Calculated results with some random noise added

Ag, Zr substituting Ag and migrating via a Ag vacancy, fcc by approximate r2SCAN => diffusion barrier (in all three dimensions) 0.95 eV
bixbyite Y2O3, substitutional Hf on the Y sublattice diffusing with a Y vacancy in charge state -2 by approximate HSE06 => rate-limiting migration barrier (in all three dimensions) 4.54 eV
GeO2 in P3121, interstitial B diffusion, α-quartz, charge +3 by approximate r2SCAN (remark: r2SCAN's barrier changed by +0.32 eV from the smaller supercell to the larger, so it may not be converged in the cell's size) => hopping barrier for long-range diffusion (along [0 0 1]) 0.83 eV
SrTiO3 in I4/mcm, Au atom at an interstitial site in the +1 charge state, tetragonal by approximate r2SCAN => kinetic barrier to long-range diffusion (in all three dimensions) 1.25 eV